Values estimated by a neural network (not calculations)

The (100) surface of OsSc2Zn in Fm-3m was studied in ML-r2SCAN, where its surface formation energy equals 1.8 J/m^2.

Within ML-r2SCAN with HSE06 band edges, P on S's site in Mg2BiSbS5 in Fdd2 (remark: further charges may be stable) is found to have a (0/−) thermodynamic transition level above the valence band edge of 0.1 eV.

Within ML-r2SCAN+rVV10, amorphous La49Nb38Ba13 oxide (remark: a learned potential made the glass) is found to have a mass per unit volume of 5.6 g/cm3.

As2Ba2Bi in C2/m was studied in ML-HSE06, where its estimated band-gap energy equals 0.0 eV.